At the ML-r2SCAN level, IrCo3GaMg8Hf3 (Pbam, #55) shows a shear modulus G of 46 GPa.
At the ML-r2SCAN+rVV10 level, Al3YC3 (P63/mmc, #194) shows a shear modulus G of 150 GPa.
According to ML-r2SCAN, CaNi2Zn10 (Fmmm) has a shear modulus G of 42 GPa.
According to ML-r2SCAN, ZnAs2 (C2/c) has a shear modulus G of 36 GPa.
According to ML-r2SCAN+rVV10, Mg2SiO5Li2 (P31m, #157) has a shear modulus G of 52 GPa.
At the ML-r2SCAN level, Ti2Zr7Mg2O19 (Cmc21, #36) shows a shear modulus G of 68 GPa.
According to ML-r2SCAN, Au11Pt2Zn6AlBa3 (Pmmm, #47) has a shear modulus G of 25 GPa.
According to ML-r2SCAN, Bi5TaTi10 (I422, #97) has a shear modulus G of 52 GPa.